The numbers that follow are not calculations or measurements: all are machine-learned estimates of what the specified method would give. Some random noise has been added.

In the case of substitutional Re on the Ge site directly beside Na at an interstitial site in germanium, the pair binding energy (energy of the isolated neutral defects minus that of the neutral pair) from ML-estimated HSE06 is 1.1 eV.
With the ML-estimated HSE06 functional, the binding energy (neutral pair relative to its separate neutral parts, positive if bound) for a complex of one Zn atom in place of a host Al atom and the V_As defect at nearest-neighbour separation in zinc-blende AlAs works out to about 2.72 eV.
Estimated energy of segregation (dopant at the optimal interface site minus dopant in the semiconductor) for one Na atom in an interstitial position at the plane of contact between Au and Ge(110) (remark: an idealized interface) (ML-estimated r2SCAN): about -1.32 eV.
With the ML-estimated r2SCAN functional, the segregation energy per atom (most stable interface position minus a position inside the semiconductor) for N occupying one Si site in the interfacial region of AuGa/SiGe(110) (remark: an idealized interface) works out to -2.33 eV.
According to ML-estimated HSE06, the neutral-pair binding energy (positive when the pair is more stable than its separate neutral parts) for the O interstitial next to Cr at an interstitial site in bulk hexagonal BN equals 4.0 eV.
At the ML-estimated r2SCAN level, the segregation energy per dopant atom for the Li interstitial where NbGe2 meets Si(110) (remark: an idealized interface) is -0.9 eV.
Modelling the H interstitial at the RhSi/Si(110) interface (remark: an idealized interface) with ML-estimated r2SCAN, one finds that the bulk-to-interface segregation energy is -1.1 eV.
We report the ML-estimated r2SCAN dopant segregation energy for substitutional C on the Si site at the Ni4B3/Si(001) interface (remark: an idealized interface) as -0.7 eV.
System: a vacancy whose nearest neighbours include one Mg in germanium with an interstitial Cr atom attached; functional: ML-estimated HSE06; neutral-interstitial binding energy: about 1.9 eV.
Next is one Mg atom in place of a host Si atom in the interfacial region of Tm/SiGe(001) (remark: an idealized interface), where ML-estimated r2SCAN puts the interfacial segregation energy (energy at the preferred interface site, taking the semiconductor interior as zero) at about -1.9 eV.
